ML estimates for materials that may not exist (not calculations)

## glassy Si0.69Hf0.19P0.12Ox
ML-r²SCAN+rVV10 results
remark: a learned potential made the glass
volumetric mass density: 3.3 g/cm^3

## melt-quenched amorphous W–Ca (81 at.% W and 19 at.% Ca)
ML-r2SCAN meta-GGA results
remark: a learned potential made the glass
volumetric mass density: 12.6 g/cm^3

## glassy Na-Si-Bi-O-N (cation ratio Na:Si:Bi = 59:32:9, N/(N+O) = 0.16)
ML-r²SCAN+rVV10 results
remark: a learned potential made the glass
volumetric mass density: 3.4 g/cm^3

## glassy Hf0.37Si0.35Mg0.28Ox
ML-r²SCAN+rVV10 results
remark: a learned potential made the glass
volumetric mass density: 5.5 g/cm^3